formula; functional; remark; ΔE_form [eV/atom]
glassy Co₆₉Y₃₁; ML-DFT-r2SCAN; a learned potential made the glass; 0.0